Estimated by a model fitted to DFT

estimated HSE06 run on ferroelectric orthorhombic HfO2, K substituting for Hf next to one Ag atom in place of a host Hf atom finished: complex binding energy with E_F at the host's own trapped hole's level = 0.33 eV